formula, space group, theory, result
cubic CaMo3O10, Fm-3m, ML-hybrid DFT (HSE06), electronic permittivity 3.85
triclinic B6Ca4O15Sr2, P-1, ML-hybrid DFT (HSE06), electronic permittivity 2.73
rhombohedral As2K4Ni, R-3m, ML-DFT (r2SCAN), electronic permittivity by r2SCAN 5.42
trigonal Hf4Mn15O24, P-3m1, ML-r2SCAN+U and HSE06, electronic permittivity 4.18